Estimates from a network trained on simulations.

ML-HSE06 with spin–orbit coupling run on Ge/Al0.0625Ga0.9375As on GaAs0.625P0.375(001) (remark: this method failed a lab check) finished: CBO (second layer − the first layer) = 0.02 eV
ML-DFT (r2SCAN) run on Co₃NiZr₂ [R-3m] finished: incompressibility = 163 GPa